ML-r²SCAN predicts that HfO$_{2}$ covered by crystalline IrRu (remark: a learned potential made the glass; this method failed a lab check) has an effective work function of 4.8 eV.
ML-r²SCAN gives Al$_{2}$O$_{3}$ covered by crystalline VCoC$_{2}$ (remark: a learned potential made the glass; this method failed a lab check) an effective work function of 4.6 eV.
ML-r²SCAN predicts that crystalline RuW on amorphous HfO2 with 2 O/nm² between them (remark: a learned potential made the glass; this method failed a lab check) has an effective work function of 4.4 eV.
ML-r²SCAN predicts that HfO$_{2}$ covered by Au$_{3}$Ta (remark: a learned potential made the glass; this method failed a lab check) has an effective work function of 4.4 eV.
ML-r²SCAN predicts that ZrO$_{2}$ covered by Pt$_{3}$La, with 2 O/nm² at the interface (remark: a learned potential made the glass; this method failed a lab check) has an effective work function of 4.4 eV.
ML-r²SCAN predicts that ZrO$_{2}$ covered by Nb$_{3}$Co (remark: a learned potential made the glass; this method failed a lab check) has an effective work function of 3.9 eV.
ML-r²SCAN gives HfSiO$_{4}$ covered by Zr$_{3}$Ni (remark: a learned potential made the glass; this method failed a lab check) an effective work function of 3.9 eV.
ML-r²SCAN gives crystalline Ta3HfN4 on amorphous HfO2 (remark: a learned potential made the glass; this method failed a lab check) an effective work function of 4.5 eV.
ML-r²SCAN gives Al$_{2}$O$_{3}$ covered by largely disordered TlZn (remark: a learned potential made the glass; this method failed a lab check) an effective work function of 3.8 eV.
ML-r²SCAN predicts that crystalline ScMoC2 on amorphous HfO2 with 4.5 O/nm² between them (remark: a learned potential made the glass; this method failed a lab check) has an effective work function of 3.8 eV.
ML-r²SCAN gives largely disordered AlAu on amorphous Al2O3 with 2 O/nm² between them (remark: a learned potential made the glass; this method failed a lab check) an effective work function of 4.0 eV.
ML-r²SCAN gives Al$_{2}$O$_{3}$ covered by crystalline CdC, with 7 O/nm² at the interface (remark: a learned potential made the glass; this method failed a lab check) an effective work function of 5.0 eV.
ML-r²SCAN gives HfO$_{2}$ covered by largely disordered BaRu, with 2 O/nm² at the interface (remark: a learned potential made the glass; this method failed a lab check) an effective work function of 3.3 eV.
ML-r²SCAN gives crystalline NiW on amorphous HfSiO4 with 4.5 O/nm² between them (remark: a learned potential made the glass; this method failed a lab check) an effective work function of 4.9 eV.
ML-r²SCAN predicts that crystalline Cd on amorphous HfSiO4 (remark: a learned potential made the glass; this method failed a lab check) has an effective work function of 4.2 eV.
ML-r²SCAN gives LuTa on amorphous ZrO2 with 7 O/nm² between them (remark: a learned potential made the glass; this method failed a lab check) an effective work function of 3.5 eV.